{"formula": "Ca₄SiTe₂", "sg": "Cmcm", "case": "neutral Te-site vacancy, Te-rich conditions", "xc": "ML-r2SCAN meta-GGA", "E_form [eV]": 4.12}
{"formula": "Al₄PtRhSc₂", "sg": "Amm2", "case": "neutral Al-site vacancy, Al-rich conditions", "xc": "ML-r2SCAN meta-GGA", "E_form [eV]": 2.65}
{"formula": "Sc3Co4", "sg": "R-3", "case": "neutral Co vacancy, Co-rich", "xc": "ML-r2SCAN meta-GGA", "E_form [eV]": 0.97}
{"formula": "SnCd₂SiP₄", "sg": "I-4", "case": "neutral Cd-site vacancy, Cd-rich conditions", "xc": "ML-r2SCAN meta-GGA", "E_form [eV]": 3.20}
{"formula": "Au₅Ag₃Pt₄", "sg": "Cm", "case": "neutral Au-site vacancy, Au-rich conditions", "xc": "ML-r2SCAN meta-GGA", "E_form [eV]": 0.69}
{"formula": "Rb5Nb2S4Cl9", "sg": "Immm", "case": "neutral Rb vacancy, Rb-rich", "xc": "ML-r2SCAN+rVV10", "E_form [eV]": 3.85}
{"formula": "YAM (Al₂Y₄O₉)", "case": "neutral Al-site vacancy, Al-rich conditions", "xc": "ML-r2SCAN meta-GGA", "E_form [eV]": 11.42}
{"formula": "AgIn3Te5", "sg": "C2221", "case": "neutral Ag vacancy, Ag-rich", "xc": "ML-r2SCAN+rVV10", "E_form [eV]": 0.67}
{"formula": "olivine Mg₂GeO₄", "case": "neutral O-site vacancy, O-rich conditions", "xc": "ML-r2SCAN meta-GGA", "E_form [eV]": 4.25}
{"formula": "AlCuLa", "sg": "P-62m", "case": "neutral Al-site vacancy, Al-rich conditions", "xc": "ML-r2SCAN meta-GGA", "E_form [eV]": 1.68}
{"formula": "TaTi₅C₆", "sg": "C2/m", "case": "neutral C-site vacancy, C-rich conditions", "xc": "ML-r2SCAN meta-GGA", "E_form [eV]": 0.75}
{"formula": "CoRhZnGa", "sg": "F-43m", "case": "neutral Co vacancy, Co-rich", "xc": "ML-r2SCAN meta-GGA", "E_form [eV]": 0.40}
{"formula": "Ga₂Hf₂N", "sg": "P1", "case": "neutral Hf-site vacancy, Hf-rich conditions", "xc": "ML-r2SCAN meta-GGA", "E_form [eV]": 3.00}
{"formula": "Ca6Cr3FeP4N4", "sg": "P4/mmm", "case": "neutral P vacancy, P-rich", "xc": "ML-r2SCAN meta-GGA", "E_form [eV]": 2.47}
{"formula": "BaSb₂S₄", "sg": "Cc", "case": "neutral S-site vacancy, S-rich conditions", "xc": "ML-r2SCAN+rVV10", "E_form [eV]": 1.41}
{"formula": "Ag₂K₂GeSe₄", "sg": "Fddd", "case": "neutral Ag-site vacancy, Ag-rich conditions", "xc": "ML-r2SCAN meta-GGA", "E_form [eV]": 0.84}